Estimated by a model fitted to DFT

surrogate HSE06 predicts that the C_Hf-P_Hf complex in polar orthorhombic HfO2 has a binding energy (positive if they attract) (C_Hf(0) + P_Hf(+1) → C_Hf–P_Hf(+1)) of 1.27 eV.
ML-predicted HSE06 predicts that interstitial F beside an Al atom occupying a Si site in 4H-SiC has a binding energy (positive if they attract) (Fermi level at the conduction band's bottom) of -0.27 eV.
ML-HSE06 predicts that a single N atom replacing O as a nearest neighbour of substitutional Ga on the Si site in zircon, ZrSiO4 has a binding energy of the pair in charge state +1 of 1.46 eV.
ML-HSE06 gives substitutional Hf on the Ga site paired with the Cr_i defect at nearest-neighbour distance in wurtzite GaN a binding energy (positive if they attract) (Hf_Ga(+1) + Cr_i(+2) → Hf_Ga–Cr_i(+3)) of -0.83 eV.
surrogate HSE06 predicts that substitutional Ti on the Al site with Sn at a site normally held by Al as its nearest neighbour in α-Al2O3 has a complex binding energy for total charge +1 of 0.09 eV.
estimated HSE06 gives N on O's site next to interstitial K in bixbyite In2O3 a binding energy of the neutral pair of 1.18 eV.
estimated HSE06 predicts that B substituting for Zr directly beside one Ca atom in place of a host Hf atom in Hf0.5Zr0.5O2 in hafnia's polar orthorhombic form, with Hf and Zr in alternate (001) planes has a binding energy (positive if they attract) (B_Zr(-1) + Ca_Hf(0) → B_Zr–Ca_Hf(-1)) of 1.53 eV.
ML-HSE06 hybrid DFT gives As on C's site next to vanadium (V, which isn't a vacancy) on C's site in C [Fd-3m] a complex binding energy for (As(C)–vanadium(C))^• from As(C)^• + vanadium(C)^× (positive = bound) of -0.33 eV.